Values estimated by a neural network for known or invented materials (not simulated directly)

* In3Cu2Al3 in Cmcm: ML-DFT (r2SCAN) R at the reflectance dip 74.9 %
* YLaSb2 in R-3m, No. 166: ML-DFT (r2SCAN) R at the reflectance dip 36.0 %
* La5Ru2Bi in I4/mcm, No. 140: ML-DFT (r2SCAN) R at the reflectance dip 49.5 %
* La2PdIrZn in P2_1/m, No. 11: ML-DFT (r2SCAN) R at the reflectance dip 46.4 %
* NbGa4Co2AgGe9 in P2/m, No. 10: ML-DFT (r2SCAN) R at the reflectance dip 51.4 %
* Ac8Mn3As2S3 in R-3m: ML-r2SCAN+rVV10 R at the reflectance dip 29.3 %
* Sc4Pd5Pt in C2/m, No. 12: ML-DFT (r2SCAN) R at the reflectance dip 38.9 %
* TbCu2Ga3 in P6/mmm, No. 191: ML-DFT (r2SCAN) R at the reflectance dip 54.9 %
* CaLa3Al6In4Sn2 in Cmmm: ML-DFT (r2SCAN) R at the reflectance dip 57.9 %
* Mg2Ir2Si2B in C2/m, No. 12: ML-DFT (r2SCAN) R at the reflectance dip 39.4 %
* Ca2LaSbO in Amm2, No. 38: ML-DFT (r2SCAN) R at the reflectance dip 17.3 %
* HoFe2Al in P63/mmc: ML-DFT (r2SCAN) R at the reflectance dip 47.5 %